Learned estimates of DFT results for materials that may not exist (not calculations)

With an ML model of the study of a defect (r2SCAN, against HSE06's band edges), we obtain for an interstitial C atom in GaTaO4 (P2/c, #13) (remark: further charges may be stable) a defect's formation energy in mid-gap, under the growth that favours it of 3.52 eV.
Calculations on Sr2WO4S (P21, #4) with ML-r2SCAN yield a shear modulus of 30.7 GPa.
With ML-r2SCAN, we obtain for ruthenium deposited on gallium nitride (000-1) an interface energy of 2.30 J/m².
With an ML model of a dielectric-dependent hybrid with spin–orbit coupling, we obtain for LaY0.25Lu0.75O3/BaTi0.75Sn0.25O3 (substrate: BaSnO3(001)) (remark: this method failed a lab check) a hole barrier from the first layer into the second of 0.21 eV.
With ML-r2SCAN+rVV10 with HSE06 band edges, we obtain for the rhodium ditelluride–ML antimony telluride interface (remark: this method failed a lab check) an electron barrier of 0.24 eV.
With ML-r2SCAN+rVV10, we obtain for V3Si4 (Cmcm, #63) an estimated band gap of 0.00 eV.
With ML-r2SCAN with HSE06 band edges, we obtain for O vacancy in Mg2CO4 (Pnma) (in the growth that favours it most) (remark: further charges may be stable) a formation energy with Fermi level in mid gap of 2.67 eV.
Calculations on amorphous SiO2/HfO2 with an oxide layer of 75% Be and 25% Bi with ML-r2SCAN (remark: a learned potential made the glass; this method failed a lab check; the HfO2 is largely crystalline) yield a threshold shift of -0.178 V.
With ML-r2SCAN, we obtain for PdSn4 deposited on gallium antimonide (110) an interface energy of 0.47 J/m².
Calculations on a (110) slab of Cu2SrAg4 (I41/a, #88) with ML-r2SCAN+U+rVV10 yield a surface energy of 1.12 J/m².
Calculations on the ruthenium aluminide (110)–ML molybdenum diselenide interface with ML-r2SCAN+rVV10 yield a unrelaxed work of separation of 1.36 J/m².
Calculations on amorphous Si47B33Zr20 oxide with ML-r2SCAN with HSE06's shift (remark: a learned potential made the glass; this method failed a lab check) yield an estimated Tauc gap of 5.98 eV.
Calculations on a (102) slab of MnRh3Sb4 (P21/c, #14) with ML-r2SCAN+rVV10 yield a work function of 4.72 eV.
Calculations on the rhodium(111)–dititanium nitride (110) interface with ML-r2SCAN+rVV10 (remark: this method failed a lab check) yield a work of separation of 4.57 J/m².
Calculations on a neutral N vacancy defect in AlZr3N2 (P63/mmc, #194) (N-rich growth conditions) with ML-r2SCAN yield a defect formation energy of 3.90 eV.
Calculations on LaNbGa4 (P6/mmm, #191) with ML-r2SCAN yield a plasma frequency of 3.20 eV.
With ML-r2SCAN, we obtain for NiPt4Au (Pmmm) an estimated band gap of 0.00 eV.
With ML-r2SCAN+rVV10, we obtain for palmierite-type strontium orthovanadate (0001) with a rhombohedral gallium fluoride (0001) overlayer (remark: this method failed a lab check) a work of separation of 0.58 J/m².
With ML-r2SCAN+rVV10, we obtain for the osmium(0001)–ML bismuth selenide interface a unrelaxed work of separation of 2.55 J/m².
With ML-r2SCAN+rVV10, we obtain for the (110) surface of Li3TaTe4 (P-43m) an ionization potential of 5.02 eV.
With ML-r2SCAN, we obtain for amorphous B63Ge20Al17 oxide (remark: a learned potential made the glass) a static dielectric constant of 4.45.
Calculations on Ti10Nb3Fe6Ni4Pt (P-6m2, #187) with ML-r2SCAN yield an estimated band gap of 0.00 eV.
Calculations on Ti4Co4Si4RuRh3 (P21/c, #14) with ML-GW (G0W0 from HSE06) yield an estimated band gap of 0.37 eV.
Calculations on Zn4Ga5SbPt10 (P-6m2, #187) with ML-r2SCAN yield a plasma frequency of 4.90 eV.